Crystal; Symmetry; Method; Remark; Highest Γ-point phonon frequency [1/cm]
CaAl4Zn6Te8S5; P3m1; ML-r2SCAN; without LO-TO splitting; 480
AlGaTe; Pnma; ML-r2SCAN+rVV10; without LO-TO splitting; 359
CaAsF7; P2_1; ML-r2SCAN+rVV10; without LO-TO splitting; 736
Li2MgSiS4; Pmn2_1; ML-r2SCAN; without LO-TO splitting; 522
SnSi23Se48; C2; ML-r2SCAN; without LO-TO splitting; 521
Fe3PaO8; Cm; ML-r2SCAN; without LO-TO splitting; 768
SrRuGe3; P4/mmm; ML-r2SCAN; without LO-TO splitting; 246
Ca2SnS4; I4_122; ML-r2SCAN; without LO-TO splitting; 340
RbSrBO3; P-3m1; ML-r2SCAN; without LO-TO splitting; 1283
NaSr4B3N6; Im-3m; ML-r2SCAN; without LO-TO splitting; 1724
AgScZrSe4; Imma; ML-r2SCAN; without LO-TO splitting; 277
Hf3Ti9Mo3WN24; P2/m; ML-r2SCAN; without LO-TO splitting; 840
InHg2AlS4; I-42m; ML-r2SCAN; without LO-TO splitting; 426
NiCd2(SeO4)3; C2; ML-r2SCAN+U; without LO-TO splitting; 919
Lu3ScO6; R-3; ML-r2SCAN; without LO-TO splitting; 646
Nb3Fe2P3O18; Cc; ML-r2SCAN+U; without LO-TO splitting; 1169
SrMg2(PO4)2; P-3; ML-r2SCAN; without LO-TO splitting; 1190
MgGe2O5; Cmcm; ML-r2SCANh; without LO-TO splitting; 876
YNi2Si; R-3m; ML-r2SCAN; without LO-TO splitting; 362
K2CaZn2Se4; C2/m; ML-r2SCAN+rVV10; without LO-TO splitting; 264
LaGd3O6; Pmn2_1; ML-r2SCAN; without LO-TO splitting; 584
SrCs2SnF8; P2/m; ML-r2SCAN; without LO-TO splitting; 555
Mn5Al4Co3Ir6; R3m; ML-r2SCAN; without LO-TO splitting; 344
CaPdPt2O6; Cmmm; ML-r2SCAN; without LO-TO splitting; 705